Values estimated by a neural network for real and hypothetical materials (not calculations).

crystal & symmetry & theory & result \\
\hline
Ba$_2$Pd$_3$AuSn$_4$ & P$\bar{4}$m2 & ML-r2SCAN & plasma frequency 4.36 eV \\
K$_2$BaO$_2$ (011) & Ibam & ML-r2SCAN & specific surface energy 0.32 J m⁻² \\